Machine-learning estimates for materials that may not exist (not simulated directly)

We ran ML-r²SCAN on tetragonal GaCo2Sn (space group P4/nmm) and found that its square root of the mean-square Fermi velocity is 4.7 ×10⁵ m/s.